Surrogate-model predictions for real and hypothetical materials (not first-principles results):

ML-r2SCAN+rVV10 run on Al (001) coating on MnP-structured NiSi (210) (remark: this method failed a lab check) finished: separation work = 2.49 J/m^2
ML-r2SCAN+rVV10 run on Tl (0001) coating on HfO2 (001) (baddeleyite type) (remark: this method failed a lab check) finished: separation work = 0.54 J/m^2
ML-r2SCAN+rVV10 run on Pt3Sn (111) coating on N-terminated TaN (11−21) (ε-TaN type) (remark: this method failed a lab check) finished: separation work = 2.67 J/m^2
ML-r2SCAN+rVV10 run on CuPd (110) coating on anti-rutile-structured Ti2N (101) (remark: this method failed a lab check) finished: separation work = 3.43 J/m^2